All values below are estimates from a machine-learned model of what the named method would give, not calculations or measurements. Some random noise has been added.

The ML-estimated HSE number for the Eb for neutral pair from neutral constituents (energy cost of separating the pair) of the sulfur-zirconium pair (S_i–Zr_Ga) in CuAu-I ordered InGaAs2 (No. 115, ordered alloy) is 1.56 eV.
With exchange and correlation described by ML-estimated HSE, the pair binding energy for neutral pair from neutral constituents (positive means attraction) for interstitial Cu next to interstitial Mo in alpha-SnO (P4/nmm) is 0.2 eV.
For a system consisting of a single N adatom next to H occupying one Mo site in 1L-MoTe₂ (remark: all defects neutral), the ML-estimated HSE binding energy is 1.3 eV.
Next is the Ba_Zr–Sb_O complex in monoclinic ZrO₂, where ML-estimated HSE puts the binding energy of the complex (neutral pair from neutral constituents, energy cost of separating the pair) at 2.8 eV.
In ML-estimated HSE, the association energy (positive = bound) for neutral defects associated with Cl on O's site next to Y on Mg's site in MgO (Fm-3m) is about 0.1 eV.
Density functional theory with ML-estimated HSE puts the E_bind for neutral defects (positive if bound) for a carbon-on-oxygen substitution complexed with a nitrogen-on-oxygen substitution (C_{O}–N_{O}) in alpha-Al2O3 at 0.8 eV.
Applied to the Ta_Mo substitutional defect directly beside one Na atom adsorbed on the sheet in 1L-MoSe₂, ML-estimated HSE gives the neutral-pair binding energy as 2.0 eV.
